According to ML-r²SCAN, ScTiAl₄ [Immm, no. 71] has an interband ε2 (1 eV) of 30.3.
At the ML-r2SCAN shifted to the HSE06 gap level, SrZr₄N₆ [P2/m, no. 10] shows a direct absorption at 589 nm of 1.7 per μm.
According to ML-r²SCAN, ordered BaPd₂Ga₀.₅Al₁.₅ [P4̄m2, no. 115] has an interband ε2 (0.75 eV) of 52.
According to ML-HSE06+SOC, the ZnO/Al₀.₈₁₂₅In₀.₁₈₇₅N heterojunction (substrate: ZnO(101̄0)) has a predicted first layer's gap of 2.54 eV.